# Estimates from a network trained on simulations for possibly hypothetical materials (not calculations)

formula, space group, case, method, remark, result
Ra6BiMo2Ir3O18, Cmcm, -, ML-r2SCAN, -, E_form -2.16 eV per atom
Ge₃SSeSi₂Te₅, C2/m, -, ML-DD-RSH-CAM with spin-orbit coupling, -, estimated energy band gap 0.96 eV
"Sc–Ge–Se glass (8 at.% Sc, 2 at.% Ge and 90 at.% Se)", -, -, ML-r2SCAN with HSE06's shift, a learned potential made the glass; this method failed a lab check, estimated Tauc band gap 1.46 eV
"As–Te–Se glass (38 at.% As, 41 at.% Te and 21 at.% Se)", -, -, ML-r2SCAN+D3, a learned potential made the glass, energy of formation (E_form) 0.07 eV per atom
AlK₄O₈Tm₃, Pca2₁, temperature: 300, ML-r2SCAN, -, "κL (avg., isotopically pure, 300 K, r2SCAN-BTE) 2.62 W/m-K"
Al₂SbTi₅, I4/mcm, -, ML-r2SCAN, -, Drude plasma frequency 2.13 eV
film of TiIr on InAs(001), -, -, ML-r2SCAN, -, interfacial energy 0.70 J m-2
film of TiB on CdS(10-10), -, -, ML-r2SCAN, -, interfacial energy 0.44 J m-2
Ca₃In₁₄S₃₆Sr₁₀Ti, P6₃/mmc, -, ML-r2SCAN+rVV10, -, effective mass of electrons 2.49 m_0
MgTa2O6, Pmn21, Al on Mg's site, ML-HSE06, further charges may be stable, charge-state transition level (+1/0) referenced to the VBM 4.45 eV
TaTeTiOx glass (Ta:Te:Ti = 52:44:4), -, -, ML-r2SCAN with HSE06's shift, a learned potential made the glass; this method failed a lab check, estimated Tauc band gap 3.97 eV
Ge₂Ta₅TiZn₂, C2/m, (131) surface, ML-r2SCAN, -, E_vac − EF 4.41 eV
Co₃Fe₆In₆MgTb₅, P3m1, -, ML-r2SCAN, 4f levels left out, estimated energy band gap 0.00 eV
Ca₄Ge₂O₃Y₂, Pmn2₁, (510) surface, ML-RPBE, -, E_ads(N) from RPBE -0.59 eV
"Im-3m Na(110) on I-42d ZnGeAs2(101), fit 2", -, -, ML-r2SCAN+rVV10, this method failed a lab check, ideal work of separation 1.11 J m-2
orthorhombic F₆Mo, -, -, ML-r2SCAN, -, r2SCAN high-frequency relative permittivity 2.34
MnO₃Zr, R-3, -, ML-PBEsol+U, -, static dielectric constant 19.5
"Si–Te–Se glass (9 at.% Si, 34 at.% Te and 57 at.% Se)", -, -, an ML model of a learned potential, -, mass density ρm 4.50 g/cm3
Sr5CaSb4, C2/m, -, ML-r2SCAN+rVV10 and HSE06, -, static dielectric constant 18.1
IrMg₉Rh₆Sc₃, P2, (001) surface, ML-r2SCAN, -, surface formation energy 1.12 J m-2
Al₂CTa₂, P-1, -, ML-r2SCAN+rVV10, -, estimated energy band gap 0.00 eV
P-3m1 Nd₂O₂Se(01-11) with a P-6m2 WN(0001) overlayer, -, -, ML-r2SCAN+rVV10 with HSE06 band edges, this method failed a lab check; 4f levels left out, Ec − EF at the interface 0.91 eV
Ag₄GaPt₄, C2/m, (40-1) surface, ML-r2SCAN, -, r²SCAN adsorption energy of H -0.59 eV
AlCr₂Ti, Fm-3m, -, ML-r2SCAN, -, estimated energy band gap 0.00 eV